Neural-network predictions:

Within ML-HSE06 hybrid DFT, B4CCa2F18Pr2 (P-3m1, #164) is found to have a high-frequency relative permittivity of 2.16.

Al11As14GaIn2 (P2_1, #4) was studied in ML-HSE06 hybrid DFT, where its high-frequency relative permittivity equals 8.7.

CuGaO2 (P63/mmc) was studied in ML-HSE06 hybrid DFT, where its high-frequency relative permittivity equals 4.72.

AgMoNaO4 (Pnma, #62) was studied in ML-r2SCAN meta-GGA, where its high-frequency relative permittivity equals 3.68.

Al2La2MgO7 (P-42_1m, #113) was studied in ML-HSE06 hybrid DFT, where its high-frequency relative permittivity equals 3.18.

Within ML-HSE06 hybrid DFT, O5WY2 (P2_1/c, #14) is found to have a high-frequency relative permittivity of 5.02.

O15Sb6Se2 (Ccc2, #37) was studied in ML-r2SCAN meta-GGA, where its high-frequency relative permittivity equals 4.39.

Within ML-r2SCAN meta-GGA, MgN3Re (C2/c, #15) is found to have a high-frequency dielectric constant ε_∞ (r2SCAN) of 5.93.

AlInLi2Mg12O16 (P4/mmm, #123) was studied in ML-r2SCAN meta-GGA, where its high-frequency dielectric constant ε_∞ (r2SCAN) equals 3.11.

F18Rb3Se2Te (R3, #146) was studied in ML-r2SCAN meta-GGA, where its high-frequency relative permittivity equals 2.23.

Within ML-r2SCAN meta-GGA, NpRb3S6Sr2 (C2/m, #12) is found to have a high-frequency relative permittivity of 4.41.

GdSbTe3 (Pnma, #62) was studied in ML-PBEsol+U, where its high-frequency relative permittivity equals 16.0.

CaAu2SnSe4 (P1) was studied in ML-r2SCAN and r2SCAN+rVV10, where its high-frequency relative permittivity equals 7.21.

Within ML-r2SCAN meta-GGA, LiBiBr4 (C2/m) is found to have a high-frequency dielectric constant ε_∞ (r2SCAN) of 4.44.

CrO6TiZr (P4_2nm, #102) was studied in ML-PBEsol+U, where its high-frequency relative permittivity equals 9.1.

F2N2Zn (Cc, #9) was studied in ML-HSE06 hybrid DFT, where its high-frequency relative permittivity equals 1.99.

Within ML-HSE06, on the structure from r2SCAN, Bi3K3O18V2Zr4 (P2, #3) is found to have a high-frequency relative permittivity of 4.12.

CsH9C6 (Cmc2_1, #36) was studied in ML-r2SCAN meta-GGA, where its high-frequency relative permittivity equals 2.60.

HgTe2 (Pa-3, #205) was studied in ML-HSE06 hybrid DFT, where its high-frequency relative permittivity equals 14.2.

Within ML-r2SCAN and HSE06, BiGdTe3 (P2_1/m, #11) is found to have a high-frequency relative permittivity of 11.2.

Within ML-HSE06 hybrid DFT, AgGaMg2Te4 (Pmn2_1, #31) is found to have a high-frequency relative permittivity of 6.38.

Within ML-r2SCAN meta-GGA, GeMoSe5 (P1, #1) is found to have a high-frequency dielectric constant ε_∞ (r2SCAN) of 8.5.

Ba3Ta3Nb3Pb4O24 (Ibam) was studied in ML-r2SCAN meta-GGA, where its high-frequency relative permittivity equals 6.08.

Within ML-HSE06 hybrid DFT, Cs3InTi2O7 (C2/c) is found to have a high-frequency relative permittivity of 3.18.

Within ML-HSE06 hybrid DFT, KNbTe2 (P-3, #147) is found to have a high-frequency relative permittivity of 11.2.

Within ML-r2SCAN+rVV10 and HSE06, wadeite-type O9Rb2Si3Sn is found to have a high-frequency relative permittivity of 2.60.

Na2C2N8·2H2O (P-1, #2) was studied in ML-r2SCAN and r2SCAN+rVV10, where its high-frequency relative permittivity equals 2.56.

Within ML-r2SCAN meta-GGA, C14H9MnO7 (P-1, #2) is found to have a high-frequency relative permittivity of 3.09.

Within ML-HSE06 hybrid DFT, Ba3CaGe2O8 (P2_1/c, #14) is found to have a high-frequency relative permittivity of 3.25.

Ba2SrWO6 (Fm-3m) was studied in ML-HSE06 hybrid DFT, where its high-frequency relative permittivity equals 3.88.

Within ML-r2SCAN meta-GGA, KClF4 (I4/mcm) is found to have a high-frequency relative permittivity of 2.19.

Within ML-r2SCAN meta-GGA, Na2O11Ta4 (R-3c, #167) is found to have a high-frequency relative permittivity of 4.74.